ML-r²SCAN predicts that CaRu on amorphous ZrO2 with 7 O/nm² between them (remark: a learned potential made the glass; this method failed a lab check) has a metal gate effective work function of 3.60 eV. ML-HSE06 gives monoclinic Ag1 F3 Sn1 in P21/m a predicted energy band gap of 3.19 eV. ML-r²SCAN+rVV10 predicts that a neutral S vacancy in KNd2AgS4 in Cmcm (S-rich) has a formation energy of 3.00 eV. ML-r²SCAN predicts that Zr3Co2Au in P4/mmm has a predicted energy band gap of 0.00 eV. ML-r²SCAN predicts that monoclinic Mg2 Pd2 Si1 in C2/c has a shear modulus G of 32.9 GPa. ML-r²SCAN gives K2ZrO3 in Cmmm a shear modulus G of 30.2 GPa. ML-r²SCAN+rVV10 with HSE06 band edges gives In(101) on SrMoO4(001) (scheelite structure) a barrier height ΦBn of 0.75 eV. ML-r²SCAN+rVV10 on a learned potential's paths gives diffusion of interstitial Al in monoclinic Al8 As7 P1 in Pm (ion charge: 3, path: the easiest) an E_mig of 0.99 eV.